Please note that all values here are machine-learned estimates of the indicated method's results, not actual calculations or measurements. Some random noise has been added.

Evaluating the segregation energy (final minus initial energy as the dopant leaves the semiconductor interior for the best interface site) for Cl at an interstitial site located at the silicon(110)/strontium (fcc) boundary (remark: an idealized interface) with ML-estimated r2SCAN gives -7.1 eV.
Next is the lanthanum tristannide/silicon(110) heterointerface hosting a single Ge atom replacing Si (remark: an idealized interface), where ML-estimated r2SCAN puts the bulk-to-interface transfer energy (dopant energy at the best interface site minus that in the semiconductor) at about 0.08 eV.
The ML-estimated r2SCAN prediction for the dopant segregation energy (best interface site relative to the semiconductor interior, negative if the interface is preferred) of an interface between beryllium and silicon(110) containing the Au interstitial (remark: an idealized interface) is -1.8 eV.
Here the segregation energy (minimum dopant energy over interface sites minus its energy within the semiconductor) for interstitial Pt at the interface of lead on silicon(001) (remark: an idealized interface) is given by ML-estimated r2SCAN as -1.73 eV.
In the case of In substituting for Ge where Ca5Au3 (relaxed from COD 1510483) meets germanium(111) (remark: an idealized interface), the segregation energy (energy change on moving the dopant from inside the semiconductor to its most stable interface site) from ML-estimated r2SCAN is -0.6 eV.
The bulk-to-interface transfer energy (dopant energy at the best interface site minus that in the semiconductor) that ML-estimated r2SCAN assigns to Cr at an interstitial site at the interface between gadolinium and SiGe(001) (remark: an idealized interface) is about -3.9 eV.
